Machine-learning estimates, not calculations

According to surrogate HSE06 hybrid DFT, Ge on Zn's site next to interstitial C in wurtzite ZnO (P63mc) (remark: shallow levels aren't counted) has a (4+/3+) charge transition level above the VBM of 0.19 eV.
According to ML-HSE06 hybrid DFT, the Sr–Si complex (Sr<sub>Ca</sub>–Si<sub>Ca</sub>) in CaF<sub>2</sub> (Fm-3m) (remark: shallow levels aren't counted) has a (3+/2+) charge transition level above the VBM of 0.39 eV.
According to estimated HSE06 hybrid DFT, the S–Nb complex (S<sub>C</sub>–Nb<sub>C</sub>) in C (Fd-3m) (remark: shallow levels aren't counted) has a (1-/2-) charge transition level above the VBM of 5.13 eV.
According to ML-estimated HSE06 hybrid DFT, La on Ti's site next to interstitial N in rutile TiO2 (P42/mnm) (remark: shallow levels aren't counted) has a (0/1-) charge transition level above the VBM of 1.92 eV.
At the ML-estimated HSE06 hybrid DFT level, the Co–Cl complex (Co<sub>i</sub>–Cl<sub>i</sub>) in Si (remark: shallow levels aren't counted) shows a (2+/1+) charge transition level above the VBM of 0.57 eV.
According to estimated HSE06 hybrid DFT, the Ni–Cl complex (Ni<sub>i</sub>–Cl<sub>i</sub>) in 4H-CSi (P6<sub>3</sub>mc) (remark: shallow levels aren't counted) has a (1+/0) charge transition level above the VBM of 2.35 eV.
At the estimated HSE06 hybrid DFT level, interstitial vanadium paired with substitutional Li in Ge (remark: shallow levels aren't counted) shows a (1+/0) charge transition level above the VBM of 0.16 eV.
According to ML-predicted HSE06 hybrid DFT, K on Hf's site next to Ta on Hf's site in monoclinic HfO2 (P21/c) (remark: shallow levels aren't counted) has a (2-/3-) charge transition level above the VBM of 5.24 eV.
According to ML-HSE06 hybrid DFT, the Cl–Zn complex (Cl<sub>i</sub>–Zn<sub>Si</sub>) in zircon-type HfO<sub>4</sub>Si (remark: shallow levels aren't counted) has a (1-/2-) charge transition level above the VBM of 4.37 eV.
According to estimated HSE06 hybrid DFT, the N–Be complex (N<sub>O</sub>–Be<sub>Ti</sub>) in tetragonal O<sub>3</sub>SrTi (remark: shallow levels aren't counted) has a (2+/0) charge transition level above the VBM of 1.87 eV.
At the surrogate HSE06 hybrid DFT level, the Ta–C complex (Ta<sub>Si</sub>–C<sub>N</sub>) in β-N<sub>4</sub>Si<sub>3</sub> (remark: shallow levels aren't counted) shows a (1-/2-) charge transition level above the VBM of 5.25 eV.
According to ML-HSE06 hybrid DFT, the F–Mn complex (F<sub>i</sub>–Mn<sub>Sn</sub>) in tetragonal OSn (remark: shallow levels aren't counted) has a (0/1-) charge transition level above the VBM of 0.48 eV.